CsKSnO3 [Cmcm, orthorhombic], O-site Cl (ClO)
functional: an ML model of the study of a defect (r2SCAN, against HSE06's band edges)
remark: further charges may be stable
defect formation energy at mid-gap under the most favorable growth conditions: 1.26 eV

LaSi3Pd7Rh4 [P-6m2, hexagonal]
functional: ML-DFT-r2SCAN
formation energy per atom: -0.62 eV per atom

AuGaCr4S8 [F-43m, cubic]
functional: ML-vdW-DF-cx
formation energy per atom: -0.63 eV per atom

Ti15GeO32 [P-4m2], Cl on O's site
functional: ML-DFT-HSE06
remark: further charges may be stable
trap level E_t − E_v (0/-1): 3.85 eV

LaGd7Nb8O32 [Pc]
functional: ML-r2SCAN and HSE06
high-frequency relative permittivity: 4.45

Ba3Zn2Sb4 [C2/m, monoclinic]
functional: ML-r2SCAN+rVV10
formation energy per atom: -0.92 eV per atom

In0.5Ga0.5P/In0.3125Ga0.6875P heterojunction (substrate: GaP(001))
functional: ML-HSE06 with spin–orbit coupling
remark: this method failed a lab check
CBO (In0.3125Ga0.6875P relative to In0.5Ga0.5P): 0.08 eV

SrY4N3 [P63/mmc, hexagonal], (10-12) face
functional: ML-DFT-r2SCAN
WF: 2.67 eV

Ca3TlP3 [Pnma, orthorhombic], interstitial P (P(i))
functional: ML-DFT-HSE06
remark: further charges may be stable
trap level E_t − E_v (+1/0): 0.56 eV

Ru3Ag deposited on a-Al2O3
functional: ML-DFT-r2SCAN
remark: a learned potential made the glass; this method failed a lab check
effective work function of the metal on the dielectric: 4.20 eV

Td-WTe2/ML MoSSe (Se side down) contact
functional: ML-r2SCAN+rVV10 with HSE06 band edges
remark: this method failed a lab check
electron Schottky barrier: 0.97 eV

SrSiTeF12 [R-3m]
functional: ML-r2SCAN+rVV10
m_h*: 9.3 m₀

RbNpCl5 [Pmm2, orthorhombic]
functional: ML-r2SCAN+rVV10
formation energy per atom: -2.24 eV per atom

Ce2EuSi2S8 [Cc, monoclinic]
functional: ML-DFT-HSE06
predicted energy gap: 1.82 eV

LuOsB2 [Pnma, orthorhombic], (111) face
functional: ML-DFT-r2SCAN
surface energy: 2.49 J/m^2

Ag3InHfO5 [P2/c, monoclinic], In_Ag–Ag_In double antisite, charge: 0
functional: ML-DFT-r2SCAN
energy required to interchange two atoms on nearby lattice sites: 2.18 eV